Machine-learning estimates for possibly hypothetical materials (not simulated directly):

When amorphous 53HfO2·35ZrO2·12TiO2 is calculated with ML-r2SCAN+rVV10 (remark: a learned potential made the glass), the tensile modulus is 143 GPa.
When amorphous Pd49Y26La25 oxide is calculated with ML-r2SCAN+rVV10 (remark: a learned potential made the glass), the tensile modulus is 82 GPa.
When amorphous 32.4In2O3·56.1HfO2·11.5Ga2O3 is calculated with ML-r2SCAN+rVV10 (remark: a learned potential made the glass), the tensile modulus is 121 GPa.
We ran ML-r2SCAN+rVV10 on a-Sn10As9Sb32Te49 (remark: a learned potential made the glass) and found that its tensile modulus is 23.3 GPa.
When amorphous Hf51Si33Ti13W3 oxide is calculated with ML-r2SCAN+rVV10 (remark: a learned potential made the glass), the tensile modulus is 102 GPa.
We ran ML-r2SCAN+rVV10 on amorphous 73.4HfO2·19.6Al2O3·7Ta2O5 (remark: a learned potential made the glass) and found that its tensile modulus is 148 GPa.
We ran ML-r2SCAN+rVV10 on a-Ta26Te42Se32 (remark: a learned potential made the glass) and found that its tensile modulus is 29.0 GPa.
When a-C45Te51O4 (2.384 g/cc) is calculated with ML-r2SCAN+rVV10 (remark: a learned potential made the glass), the tensile modulus is 52.8 GPa.
We ran ML-r2SCAN+rVV10 on amorphous Si43K36Al17B4 oxide (remark: a learned potential made the glass) and found that its tensile modulus is 39.8 GPa.
When a-Ge50Te21S29 is calculated with ML-r2SCAN+rVV10 (remark: a learned potential made the glass), the tensile modulus is 32.2 GPa.
When Fe78Hf22 metallic glass is calculated with ML-r2SCAN (remark: a learned potential made the glass; the modulus is about 15% above a fully relaxed glass's), the tensile modulus is 129 GPa.
When amorphous 78HfO2·22SrO is calculated with ML-r2SCAN+rVV10 (remark: a learned potential made the glass), the tensile modulus is 118 GPa.
We ran ML-r2SCAN+rVV10 on a-Si20Se80 (remark: a learned potential made the glass) and found that its tensile modulus is 11.3 GPa.
We ran ML-r2SCAN+rVV10 on amorphous 61.4SiO2·24.3TiO2·5.8Al2O3·8.5ZnO (remark: a learned potential made the glass) and found that its tensile modulus is 71 GPa.
We ran ML-r2SCAN+rVV10 on a-Sb41Te37S22 (remark: a learned potential made the glass) and found that its tensile modulus is 20.5 GPa.
We ran ML-r2SCAN+rVV10 on amorphous 77GeO2·23HfO2 (remark: a learned potential made the glass) and found that its tensile modulus is 63 GPa.